Estimates for ideal, clean interfaces

{"formula": "P63/mmc Ta3AlC2(0001) on P6/mmm LaZn5(0001)", "xc": "estimated r2SCAN+rVV10", "work of separation [J m⁻²]": 4.09}
{"formula": "fcc Pd(111) grown on cubic TmAu(111)", "xc": "estimated r2SCAN+rVV10", "work of separation [J m⁻²]": 3.78}
{"formula": "rhombohedral HgIn(011̄2) grown on tetragonal W₅Si₃(110)", "xc": "estimated r2SCAN+rVV10", "work of separation [J m⁻²]": 2.24}
{"formula": "tetragonal AlInP₂(112) [zincblende (110)] grown on scheelite-type SrZnF₄(001)", "xc": "estimated r2SCAN+rVV10", "work of separation [J m⁻²]": 0.95}